These calculated values have been blurred a little, so none is exact

| Formula | Symmetry | Case | Functional | Remark | Migration energy barrier along the [0 0 1] direction [eV] |
|---|---|---|---|---|---|
| polar orthorhombic hafnium oxide | Pca2₁, no. 29 | migration of the Mn interstitial, q=0, unpaired electrons: 1 | approximate DFT-r2SCAN | If the spin changes on the way, to 3 unpaired electrons, the barrier in r2SCAN could be as low as 1.61 eV; If the spin changes on the way, to 3 unpaired electrons, the barrier in HSE06 could be as low as 1.47 eV | 2.01 |